Predictions of a model fitted to DFT for real and hypothetical materials (not calculations):

ML-r2SCAN+rVV10 run on cubic SrSe(100) deposited on orthorhombic Cu2MgSiS4(010) (remark: this method failed a lab check) finished: W_sep = 0.5 J/m^2
ML-r2SCAN+rVV10 run on cubic LaTe(100) deposited on tetragonal SnO2(100) (remark: this method failed a lab check) finished: W_sep = 2.1 J/m^2
ML-r2SCAN+rVV10 run on tetragonal AuI(001) deposited on trigonal Sm2O2S(01-11) (remark: this method failed a lab check) finished: W_sep = 0.3 J/m^2
ML-r2SCAN+rVV10 run on trigonal Ba5Nb4O15(0001) deposited on orthorhombic Cu2HgSiS4(110) (remark: this method failed a lab check) finished: W_sep = 0.5 J/m^2
ML-r2SCAN+rVV10 run on hexagonal Pt2Si3(0001) deposited on tetragonal Ba2CaWO6(001) (remark: this method failed a lab check) finished: W_sep = 1.9 J/m^2
ML-r2SCAN+rVV10 run on cubic LiF(100) deposited on tetragonal InGaSb2(001) [zincblende (100)], lattice match 2 (remark: this method failed a lab check) finished: W_sep = 0.2 J/m^2
ML-r2SCAN+rVV10 run on orthorhombic KO(010) deposited on orthorhombic Ag5SbS4(010) (remark: this method failed a lab check) finished: W_sep = 0.4 J/m^2
ML-r2SCAN+rVV10 run on cubic Na3OCl(110) deposited on orthorhombic GdAlO3(100) (remark: this method failed a lab check) finished: W_sep = 1.0 J/m^2